These notes report only estimates from a machine-learned model of what the named methods would give, not calculations or measurements. Some random noise has been added.

We consider W(110) on NaF(001) with 9.6 atoms of O per square nanometre trapped beneath the film (remark: not checked against measurements), for which the ML-predicted r²SCAN work of separation is 0.40 J/m2.
The ML-predicted r²SCAN result for the relaxed work of adhesion of the Co(0001)/SrO-terminated SrTiO$_{3}$(001) interface with 1/4 ML of Al (remark: not checked against measurements) is 2.0 J/m2.
This section concerns a layer of Sr(111) on a substrate of Ta$_{2}$C(01$\bar{1}$1) with Cr at a coverage of 1.67 ML sandwiched between them (remark: not checked against measurements), whose relaxed work of separation (cost per unit area of detaching the film, with the impurity on the more favourable face) in ML-predicted r²SCAN is 2.1 J/m2.
The ML-predicted r²SCAN value of the relaxed interfacial work of separation for an interface holding 1.8 Al atoms per square nanometre between Ti(0001) and VSi-terminated V$_{3}$Si(001) (remark: not checked against measurements) is about 4.2 J/m2.
